Within ML-r²SCAN, the (10-17) surface of Ni4Ir5 (R-3m) is found to have a work function of 5.22 eV.

Within ML-r²SCAN, the (10-1) surface of Sr2Pd2Ga (C2/c) is found to have a work function of 2.77 eV.